These calculated values have been blurred a little, so none is exact

approximate HSE06 run on alpha-BeO, nearest-neighbor pair of a beryllium vacancy and a vacant beryllium site (remark: v_Be–v_Be(-3) may not be converged; v_Be–v_Be(-4) may not be converged; v_Be–v_Be can rearrange into a lower defect) finished: -3/-4 thermodynamic level (from VBM) = 4.27 eV
approximate HSE06 run on monoclinic HfO2, La_Hf-Lu_Hf complex (remark: the host may rearrange around La_Hf–Lu_Hf(0)) finished: transition level for 0/-2 relative to the VBM = 1.27 eV
approximate HSE06 run on cubic BN, complex of substitutional S on the N site and Si on the B sublattice at nearest-neighbour separation finished: E(+1/0) − E_VBM = 4.89 eV
approximate HSE06 run on rutile SnO2 (P42/mnm), 1NN complex of the Ga_Sn substitutional defect with Sb substituting for Sn finished: position of the +1/0 level above the VBM = 0.1 eV
approximate HSE06 run on bulk 2H-MoS2, nearest-neighbor pair of a sulfur vacancy and phosphorus on the sulfur site finished: 0/-1 level, VBM-referenced = 0.32 eV
approximate HSE06 run on InGaZnO4 (P2/m), missing In atom, an ordered alloy finished: (-2/-3) level measured from the valence band maximum = 1.91 eV
approximate HSE06 run on wurtzite AlN, substitutional Mg on the Al site as a nearest neighbour of the Al monovacancy (remark: Mg_Al–v_Al(-4) may not be converged; Mg_Al–v_Al can rearrange into a lower defect) finished: thermodynamic charge transition level (-3/-4) from the valence band = 3.47 eV
approximate HSE06 run on bixbyite In2O3 (Ia-3), Sn substituting for In beside C on the O site (remark: C_O–Sn_In(+5) may not be converged) finished: location of ε(+5/+2) above the valence band edge = 2.43 eV
approximate HSE06 run on germanium, first-neighbour pair formed by Si on the Ge sublattice and a single Ge vacancy (remark: Si_Ge–v_Ge(-4) is lower with its parts further apart; at or just beyond a band edge in HSE06) finished: transition level above valence band (-3/-4) = 0.54 eV
approximate HSE06 run on α-quartz SiO2, C-on-Si substitution with S on the O sublattice as its nearest neighbour (remark: C_Si–S_O can rearrange into a lower defect; the host may rearrange around C_Si–S_O(+2)) finished: energy of the +2/+1 transition above the valence band top = 1.46 eV
approximate HSE06 run on α-GaN, Mn on Ga's site next to interstitial H (remark: at or just beyond a band edge in HSE06) finished: 0/-1 level relative to the VBM = 3.22 eV
approximate HSE06 run on rock-salt MgO, N on O's site next to interstitial H finished: location of ε(+1/0) above the valence band edge = 0.47 eV
approximate HSE06 run on Hf0.5Zr0.5O2 in hafnia's polar orthorhombic form, with Hf and Zr in alternate (001) planes, La on Zr's site next to Sc on Hf's site finished: thermodynamic 0/-2 level above the valence band = 1.02 eV
approximate HSE06 run on monoclinic ZrO2 (P21/c), Si substituting for Zr beside La on the Zr site finished: transition level above valence band (0/-1) = 0.89 eV
approximate HSE06 run on A-type La2O3, O interstitial (remark: the host may rearrange around O_i(+2)) finished: transition level above valence band (+2/0) = 0.75 eV
approximate HSE06 run on rutile GeO2, nearest-neighbor pair of Ga in place of one Ge atom and Al at a Ge site finished: -1/-2 charge-state transition energy above the VBM = 1.11 eV
approximate HSE06 run on Si2N2O (Cmc21), complex of the O monovacancy and a single C atom replacing N at nearest-neighbour separation finished: location of ε(+2/+1) above the valence band edge = 0.55 eV
approximate HSE06 run on CaF2 (Fm-3m), nearest-neighbor pair of Y at a Ca site and substitutional La on the Ca sublattice (remark: the host may rearrange around La_Ca–Y_Ca(0)) finished: (+1/0) level measured from the valence band maximum = 8.5 eV
approximate HSE06 run on bixbyite Sc2O3, F at an O site paired with a Mg_Sc substitution (remark: a level of F_O–Mg_Sc(-2) may be missing) finished: thermodynamic 0/-2 level above the valence band = 5.95 eV
approximate HSE06 run on rhombohedral LaAlO3, nearest-neighbour configuration of N substituting for O and a vacancy left by a missing La atom finished: ε(+1/-3) − E_V = 1.56 eV
approximate HSE06 run on silicon, complex of gallium replacing a silicon atom and an extra, interstitial iron atom finished: thermodynamic +1/0 level above the valence band = 0.13 eV
approximate HSE06 run on bulk 2H-WSe2, nearest-neighbor pair of a Ta_W substitution and phosphorus substituting for selenium finished: E(0/-1) − E_VBM = 0.13 eV
approximate HSE06 run on zinc-blende CdTe, As replacing a Te atom paired with Cl in place of one Te atom (remark: the host may rearrange around As_Te–Cl_Te(+2)) finished: ε(+2/0) above the valence band maximum = 0.58 eV
approximate HSE06 run on β-Ga2O3, nearest-neighbor pair of Mg in place of one Ga atom and C substituting for O finished: thermodynamic -1/-2 level above the valence band = 3.7 eV